Every entry in this file is a machine-learned estimate of what the listed functional would return, not a calculated or measured result. Some random noise has been added.

The ML-predicted HSE06 data give the interstitial binding energy (relative to the existing neutral cluster and a distant neutral interstitial, positive if bound) for interstitial Pd trapped by the dopant-decorated vacancy Sn4V in Si as about 1.53 eV.
Checked the ML-predicted HSE06 binding energy (cost of moving the two defects far apart, all species neutral) for the first-neighbour pair formed by a substitutional O atom and Be occupying one Ge site in germanium and got 1.5 eV.
For TiN(001) on C-ended W2C(110) (ζ-Fe2N structure) with 1.0e15 B atoms per square centimetre where the two meet (remark: not checked against measurements), we find the ML-predicted r2SCAN relaxed separation work (lower of the values for leaving the impurity on the film or on the substrate) to be about 1.1 J/m².
The ML-predicted r2SCAN minimum segregation energy (interface minus semiconductor interior, at the most favourable site) for substitutional N located at the Ge(110)/Mo3Ge boundary (remark: an idealized interface) is about -2.1 eV.
[ML-predicted r2SCAN] The segregation energy per dopant atom for an extra Hf atom between lattice sites at the plane of contact between Ir (fcc) and Si(001) (remark: an idealized interface) is -3.6 eV.
The ML-predicted r2SCAN prediction for the relaxed work of separation of Au(111) in contact with Nb-ended NbB2(0001) (aluminium diboride structure) across an interface containing 11.0 atoms/nm² of Cl (remark: not checked against measurements) is 0.14 J/m².
The ML-predicted HSE06 data give the neutral-pair binding energy (positive when the pair is more stable than its separate neutral parts) for a defect pair in SiGe, ordered as zinc blende (the real alloy is random) with H at an interstitial site next to one La atom in place of a host Ge atom as 2.4 eV.
With exchange and correlation described by ML-predicted HSE06, the defect-defect binding energy for a pair of adjacent defects in zinc-blende GaAs comprising an extra Cu atom between lattice sites and an interstitial Sc atom (remark: all defects neutral) is 0.6 eV.
In the ML-predicted HSE06 description of a complex of a single Mn interstitial and the Co_i defect at nearest-neighbour separation in CdTe, the neutral complex binding energy is 1.9 eV.
Q: What is the ML-predicted HSE06 neutral-pair binding energy for a defect pair in silicon with Mo at a site normally held by Si next to the Ge_Si substitutional defect? A: about 0.1 eV.
What does ML-predicted HSE06 give for the defect-pair binding energy of Cr substituting for Al immediately neighbouring F at a site normally held by O in Al2O3 (C2/m) (remark: all defects neutral)? 0.6 eV.
According to ML-predicted r2SCAN, the interfacial work of separation (both surfaces relaxed, impurity retained by the one that binds it more strongly) for the NiAl(110)/HfN(001) (rock salt structure) junction incorporating 8.7e14 atoms/cm² of F (remark: not checked against measurements) equals about 0.3 J/m2.
Q: What is the ML-predicted HSE06 neutral-pair binding energy (positive when the pair is more stable than its separate neutral parts) for the V_Zn defect and Be substituting for Zn on neighbouring sites in wurtzite ZnO? A: 0.19 eV.
The entry for the Ag_i defect at an interface site in the PtSi/SiGe(110) stack (remark: an idealized interface) records the ML-predicted r2SCAN energy of segregation (dopant at the optimal interface site minus dopant in the semiconductor) as -1.7 eV.
Question: For Sb at a site normally held by Si in the interfacial region of PdCu3 (relaxed from COD 5910109)/SiGe(110) (remark: an idealized interface), what is the dopant segregation energy in ML-predicted r2SCAN? Answer: -1.0 eV.
For reference, the ML-predicted r2SCAN best-site segregation energy (interface minus semiconductor interior) for the Nb_i defect sitting between the WNi4 film and the Si(110) surface (remark: an idealized interface) is -2.1 eV.
